ML-r2SCAN+U shifted to the HSE06 gap gives tetragonal SrZr8O16 (#82) a refractive index at 589 nm (along c) of 2.28.
ML-r2SCAN shifted to the HSE06 gap with spin–orbit coupling gives rhombohedral antimony(III) sulfate (#148) a refractive index at 589 nm (along c) of 1.82.
ML-r2SCAN shifted to the HSE06 gap predicts that trigonal Sr6Cr2Se3S9 (#144) has a refractive index at 589 nm (along c) of 2.71.
ML-r2SCAN shifted to the HSE06 gap with spin–orbit coupling predicts that orthorhombic Rb2SrP4O12 (#55) has a refractive index at 589 nm (along c) of 1.56.